Surrogate-model predictions for possibly hypothetical materials (not first-principles results):

Compound  Space group  Theory  Imaginary part of the interband dielectric function at 2 eV
Cu2Ca2Sb  No. 15  ML-r²SCAN  16
RuHf2C  No. 166  ML-r²SCAN  20
HfNb5  P-3m1  ML-r²SCAN  12
MgSc6P  No. 123  ML-r²SCAN  14
PtPd6MnCa2  No. 123  ML-r²SCAN  18
Tb2InGe3Ir20  No. 12  ML-r²SCAN  32
Ga6Mn6Hf  No. 44  ML-r²SCAN  22
MoCMn  Imma  ML-r²SCAN  26
InAgAuY  No. 216  ML-r²SCAN  17
RhBa2Si  No. 38  ML-r²SCAN  14
BaMn8Ge4  I4/m  ML-r²SCAN  17
Ga2Rh4PdCo  No. 167  ML-r²SCAN  26
SnIn3Ag4Ca2  No. 115  ML-r²SCAN  9
Y3FeZn2TaSn2  R3m  ML-r²SCAN  18
Y2Cu2Zn  C2/c  ML-r²SCAN  12
Al4LaNaSi4  No. 123  ML-r²SCAN  17
InIrNd  No. 189  ML-r²SCAN  17
Ru2SbGa  No. 225  ML-r²SCAN  19
BaV5ReSi3Ni2  P-4m2  ML-r²SCAN  24
Zr2NiAg  P4/mmm  ML-r²SCAN  11
Hf4SiAsN2  No. 187  ML-r²SCAN  21
OAuCd  No. 62  ML-r²SCAN  5.5
Zn4Ba3Ge4  No. 147  ML-r²SCAN  19
YHf2ZrC4  Imma  ML-r²SCAN  12